Surrogate-model predictions for known or invented materials (not calculations)

Formula; Space group; Method; Electrical resistivity at 300 K [uOhm cm]
Hf3RhZn2; P4/mmm; ML-r2SCAN meta-GGA; 49
Ca3ZnAl; Pm; ML-GGA-PBEsol; 55
Ru4B; P-6m2; ML-r2SCAN meta-GGA; 25
ScHfMn4; F-43m; ML-r2SCAN meta-GGA; 50
Fe7Al8; C2/m; ML-GGA-PBEsol; 51
LaAu3; Pm-3m; ML-GGA-PBEsol; 20
Ca3ZnIr4; Pm; ML-r2SCAN meta-GGA; 38
MgScTa4Ge4As6; Cmce; ML-PBEsol + SOC; 53